To the reader: each result here is what a machine-learned model estimates the named functional would give, not a calculation or measurement. Some random noise has been added.

Using ML-predicted r2SCAN, we find that the dopant segregation energy (best interface site relative to the semiconductor interior, negative if the interface is preferred) for WNi4 (relaxed from COD 1523560) on Si(001) with an extra vanadium atom between lattice sites at the interface (remark: an idealized interface) is -1.9 eV.
For Cr(110) on Si2N2O(110) (sinoite structure) with 2.6 atoms/nm² of C between them (remark: not checked against measurements), the film-substrate work of separation (including relaxation, with the impurity remaining on the surface where it is more stable) at the ML-predicted r2SCAN level of theory is 1.9 J/m2.
Going by ML-predicted r2SCAN, the segregation energy (best interface site versus semiconductor bulk, negative values favour pile-up) for one S atom in an interstitial position at the interface of TaC on Ge(110) (remark: an idealized interface) should be -2.64 eV.
ML-predicted HSE06 binding energy (energy released when two neutral defects form a neutral pair) for the 1NN complex of an adsorbed Zr atom with one vanadium atom adsorbed on the sheet in monolayer MoTe2: 2.1 eV.
System: Pd(111) bonded to orthorhombic perovskite-type SrSnO3(001) with 6.5 atoms/nm² of O in between (remark: this method failed a lab check: a work of adhesion's change between two substrates); functional: ML-predicted r2SCAN+rVV10; film-substrate work of separation (including relaxation, with the impurity remaining on the surface where it is more stable): 0.98 J/m².
The dopant segregation energy (positive if the dopant prefers the semiconductor interior to every interface site) that ML-predicted r2SCAN assigns to one O atom in an interstitial position where PdGa5 meets Si(110) (remark: an idealized interface) is -0.62 eV.
Using ML-predicted r2SCAN, we find that the work of separation (relaxed separated slabs minus the joined interface, per unit area, with the impurity on its preferred side) for zircon-type YVO4(100) coated with Au(111), with S impurities at 1.1e15 cm⁻² at the boundary (remark: not checked against measurements) is about 0.1 J/m².
The ML-predicted HSE06 functional places the neutral binding energy (referenced to the two isolated neutral defects, positive if pairing is favoured) for interstitial N and an extra N atom between lattice sites in adjacent positions in the Ga2O3 lattice at 3.8 eV.
The ML-predicted r2SCAN data give the segregation energy (minimum dopant energy over interface sites minus its energy within the semiconductor) for Bi occupying one Si site at the interface of Si(001) with an overlayer of TiRu (remark: an idealized interface) as about -1.43 eV.
Our ML-predicted HSE06 estimate of the binding energy (cost of moving the two defects far apart, all species neutral) for a single Y atom replacing Ca adjacent to a single F vacancy in fluorite CaF2 is about -0.4 eV.
The ML-predicted r2SCAN number for the relaxed separation work (lower of the values for leaving the impurity on the film or on the substrate) of a film of Ti(0001) on CaF2(111) (fluorite structure) with 0.92 ML of C at the interface (remark: not checked against measurements) is 0.7 J/m2.
The ML-predicted HSE06 number for the total neutral-cluster binding energy of a complex of one vacancy and one C and one Ga on adjoining lattice sites in germanium is 0.8 eV.
For a system consisting of a substitutional P atom at the boundary between Si(001) and a film of ZrNi2Si2 (remark: an idealized interface), the ML-predicted r2SCAN dopant segregation energy (positive if the dopant prefers the semiconductor interior to every interface site) is -0.8 eV.
